Calculated results with some random noise added

Task: estimate the approximate HSE06 result for the -1 state of Al_Zn bound to a nearest-neighbour Zn vacancy in zinc-blende ZnS.
Answer: diffusion barrier (in all three dimensions) 1.84 eV

Task: estimate the approximate r2SCAN result for interstitially diffusing Cu in charge state +1 in ZnO (space group P63mc) (wurtzite).
Answer: migration energy (within the (0 0 1) plane) 0.65 eV

Q: What does approximate HSE06 give for interstitial Al diffusion in GeO2 (space group P3121) (α-quartz, charge +3)?
A: The long-range migration barrier (along [0 0 1]) is 0.17 eV.

Q: What does approximate HSE06 give for Sb on interstitial sites, q = +1 in GaAs (space group F-43m) (zinc-blende)?
A: The hopping barrier for long-range diffusion (in all three dimensions) is 1.43 eV.

Task: estimate the approximate r2SCAN result for Hf_B with a neighbouring V_B with charge -2 in BAs (space group F-43m) (zinc-blende) (remark: In r2SCAN the search met a form with two or more host atoms on other elements' sites, 1.5 eV under the path's top; In r2SCAN, at the lowest form, the triplet lies only +0.37 eV from the closed shell before it relaxes, and it has a path only in the smaller cell).
Answer: migration barrier (in all three dimensions) 2.44 eV

Task: estimate the approximate HSE06 result for interstitial H carrying total charge +1 in WS2 (bulk 2H).
Answer: diffusion barrier (within the (0 0 1) plane) 0.58 eV

Task: estimate the approximate r2SCAN result for vacancy-mediated Pt_Nb (V_Nb partner) in Nb (space group Im-3m) (bcc).
Answer: activation energy for migration (in all three dimensions) 0.95 eV

Task: estimate the approximate HSE06 result for Cl_int(-1) in InP (space group F-43m) (zinc-blende).
Answer: diffusion barrier (in all three dimensions) 1.3 eV